Predictions of a model fitted to DFT for known or invented materials (not first-principles results)

When La5Mg3Si6Ru3Au2 (C2) is calculated with ML-r²SCAN, the bulk modulus is 87 GPa. We ran ML-r²SCAN on tetragonal Mg-Zr-Ga compound MgZr$_{2}$Ga$_{9}$ (P4/mmm, #123) and found that its plasma frequency is 6.03 eV. We ran ML-r²SCAN on Hf in Al at 700 K and found that its free energy of segregation to grain boundaries is -0.33 eV. We ran ML-r²SCAN on a-Si–Ta–Sc–O–N (17.8 at.% Si, 11 at.% Ta, 5.5 at.% Sc, 54.5 at.% O and 11.2 at.% N) (remark: a learned potential made the glass) and found that its predicted gap with tail states is 3.05 eV. We ran ML-r2SCAN+rVV10 on the CaAgP(0001) [P-62m]/PbSe(100) [Fm-3m] interface (remark: this method failed a lab check) and found that its work of separation is 0.89 J/m². We ran ML-r²SCAN on tetragonal LiBe$_{2}$AlS$_{4}$ (lithium beryllium aluminum sulfide) (I-42m, #121) and found that its shear modulus is 41.9 GPa. We ran ML-r²SCAN on monoclinic Ba$_{3}$Zn$_{4}$Ge$_{2}$ (barium zinc germanide) (C2/m, #12) and found that its predicted band gap is 0.00 eV. When ScZrO3 (R32) is calculated with ML-HSE06, the predicted band gap is 0.71 eV. When Ta2B on H-terminated diamond(111) is calculated with ML-r²SCAN, the interface energy is 2.21 J/m². We ran ML-r2SCAN with HSE06 band edges on a Cl$_{O}$ center in orthorhombic As$_{4}$O$_{6}$ (arsenic(III) oxide) (Cmcm, #63) (defect formation energy minimized over growth conditions) (remark: further charges may be stable) and found that its formation energy with Fermi level in mid gap is 1.66 eV. We ran ML-HSE06 on the tetragonal BaMnSi$_{2}$O$_{7}$(1 0 3) surface (I4/m, #87) (from the bulk band edges) and found that its ionization potential is 7.98 eV. When monoclinic CsGdP$_{4}$O$_{12}$ (P2$_{1}$/c, #14) is calculated with ML-r²SCAN, the static dielectric constant is 6.7. When a-GaSeS (atomic ratio Ga:Se:S = 31:51:18) is calculated with ML-r2SCAN+D3 (remark: a learned potential made the glass), the formation energy is -0.44 eV/atom. When CeCo12B6(0001) surface (R-3m) is calculated with ML-r²SCAN, the work function is 4.02 eV. We ran ML-HSE06 on trigonal CuSbTeSe (P3m1, #156) and found that its predicted band gap is 0.92 eV. We ran ML-r2SCAN+rVV10 on the Ir(111)/Ca-terminated CaSnO$_{3}$(010) interface (remark: this method failed a lab check) and found that its work of separation is 1.13 J/m². We ran ML-r2SCAN with HSE06's shift on amorphous Sb44Ba5Te51 (remark: a learned potential made the glass; this method failed a lab check) and found that its predicted Tauc gap is 0.65 eV. We ran ML-PBEsol on monoclinic Li$_{2}$Te$_{5}$O$_{11}$ (C2/m, #12) and found that its predicted band gap is 2.90 eV. We ran ML-r²SCAN on rhombohedral Ni$_{2}$O$_{3}$ (dinickel trioxide) (R-3, #148) and found that its static dielectric constant is 15.6. We ran ML-HSE06 on the (0 1 0) facet of orthorhombic Rb$_{2}$CaBr$_{4}$ (rubidium calcium bromide) (Pnma, #62) (from the bulk band edges) and found that its ionization potential is 7.38 eV. We ran ML-r²SCAN on monoclinic NaCaMgSiN$_{3}$ (C2/m, #12) (remark: without LO-TO splitting) and found that its highest zone-center phonon is 914 cm-1. When hexagonal Rb$_{3}$CdSbP$_{2}$ (P6$_{3}$/mmc, #194) is calculated with ML-HSE06, the electronic permittivity is 5.93. We ran ML-r2SCAN+rVV10 with HSE06 band edges on a PdBi$_{2}$ contact to monolayer MoS$_{2}$ (remark: this method failed a lab check) and found that its electron barrier is 0.24 eV. When V on Ni's site in NiZn2O3 (Imm2) is calculated with ML-HSE06 (remark: further charges may be stable), the transition level above valence band (+1/0) is 2.21 eV. We ran ML-HSE06 on monoclinic Sr$_{2}$BeWO$_{6}$ (strontium beryllium tungsten oxide) (P2$_{1}$/c, #14) and found that its electronic permittivity is 4.04. When GaP(110) [F-43m]/XeF$_{2}$(110) [I4/mmm] is calculated with ML-r2SCAN+rVV10 with HSE06 band edges, the valence offset (film less substrate) is 1.56 eV. We ran ML-r2SCAN+rVV10 on monoclinic Ba$_{3}$Sb$_{2}$S$_{7}$ (C2/c, #15) and found that its hole mass is 5.2 m_e. We ran ML-r²SCAN on a FeMo gate electrode on a-HfSiO$_{4}$ (remark: a learned potential made the glass; this method failed a lab check) and found that its effective work function is 4.22 eV. We ran ML-r2SCAN with HSE06 band edges on a Va$_{Te}$ center in monoclinic RuSbTe (P2$_{1}$/c, #14) (defect formation energy minimized over growth conditions) (remark: further charges may be stable) and found that its formation energy with Fermi level in mid gap is 3.05 eV. We ran ML-GW (G0W0 from r2SCAN) on Sr3Hf2Mo7Cl14O21 (Cc) and found that its predicted band gap is 4.64 eV. We ran ML-r²SCAN on the (310) surface of BiFeO3 (Pcca) and found that its adsorption energy of Cl by r2SCAN is -0.08 eV. We ran ML-r²SCAN on the N_O–O_N double antisite in trigonal Y$_{2}$O$_{2}$(SiN$_{2}$) (P-3m1, #164) (charge: 0) and found that its energy to exchange two nearby atoms is 0.66 eV.